## Y2Hf2O7 (Fd-3m), Y migration by the vacancy mechanism, charge: 3, path: the easiest
ML-r2SCAN on a learned potential's paths results
migration energy barrier: 2.49 eV

## fcc gold(100)/benitoite-type BaTiSi₃O₉(0001) interface
ML-r2SCAN+rVV10 with HSE06 band edges results
remark: this method failed a lab check
Schottky barrier to the conduction band: 2.14 eV

## YVO4 (I41/amd), (100) surface
ML-r2SCAN results
γ_surf: 0.65 J m-2

## Sr₂AuP (P2₁/m, no. 11), C_P center
an ML model of the study of a defect (r2SCAN+rVV10, against HSE06's band edges) results
remark: further charges may be stable
mid-gap defect formation energy in the most favourable chemical-potential limit: 3.85 eV

## TaNiPd₇Au₃ (P6̄, no. 174)
ML-r2SCAN results
predicted band gap: 0.00 eV

## Hf7TiO16 (P-42m)
ML-HSE06 results
predicted band gap: 5.17 eV

## CrCo₄Si₃ (P4/mmm, no. 123)
ML-r2SCAN results
E_f: -0.37 eV atom⁻¹

## C10H16NiO14 (P2/m)
ML-r2SCAN+rVV10 results
electron effective mass m*: 4.2 m_e

## amorphous Hf86Sr14 oxynitride with 17% N
ML-r2SCAN+rVV10 results
remark: a learned potential made the glass
formation energy: -3.33 eV atom⁻¹

## Cu₂AlGeTe₄ (I4̄2m, no. 121)
ML-r2SCAN+rVV10 results
B_0: 53 GPa

## Ca₃Y₃GaPd₂ (Immm, no. 71)
ML-r2SCAN results
predicted band gap: 0.00 eV

## CrW on amorphous HfO2
ML-r2SCAN results
remark: a learned potential made the glass
work of separation with slabs frozen at the interface geometry: 3.01 J m-2

## crystalline technetium/alumina interface, with 2 interfacial O atoms per nm²
ML-r2SCAN results
remark: a learned potential made the glass
work of separation with slabs frozen at the interface geometry: 1.72 J m-2

## orthorhombic indium monosulfide (100) with a cubic zinc sulfide (110) overlayer, coincidence cell 2
ML-r2SCAN+rVV10 with HSE06 band edges results
VBO (ZnS relative to InS): 0.38 eV

## rhombohedral Ga₇Te₁₀(011̄2) with a cubic magnesium sulfide (100) overlayer
ML-r2SCAN+rVV10 with HSE06 band edges results
VBO (MgS relative to Ga₇Te₁₀): -1.47 eV

## Na₂BeSiTe₄ (I4̄, no. 82), paired Be-on-Si and Si-on-Be antisites, charge: 0
ML-r2SCAN+rVV10 results
swap energy ΔE_swap for two nearby atoms: 0.88 eV

## AgMg₂InS₄ (Pmn2₁, no. 31), (010)-oriented surface
ML-r2SCAN results
ionization potential: 6.28 eV

## Li3Ti4Pt4In3Ge (R3m)
ML-HSE06, on the structure from r2SCAN+rVV10 results
optical dielectric constant ε_∞ calculated with HSE06: 18.4

## tetragonal manganese(II) fluoride (100) with a monoclinic niobium pentoxide (100) overlayer, coincidence cell 2
ML-r2SCAN+rVV10 with HSE06 band edges results
VBO (Nb₂O₅ relative to MnF₂): -1.28 eV

## LiMgAl6 (Fm-3m), (311) surface
ML-r2SCAN results
γ_surf: 0.89 J m-2

## GdV₃O₉ (P2₁/m, no. 11)
ML-G0W0 with spin-orbit coupling results
predicted band gap: 4.52 eV

## Mg2SnTiAs4 (I-4)
ML-QSGW results
predicted band gap: 2.06 eV

## monoclinic arsenic telluride (001) with a cubic KHgF₃(100) overlayer
ML-r2SCAN+rVV10 with HSE06 band edges results
VBO (KHgF₃ relative to As₂Te₃): -1.45 eV

## RbNi₆In₄ (P3̄m1, no. 164), (0001)-oriented surface
ML-r2SCAN+rVV10 results
WF: 2.10 eV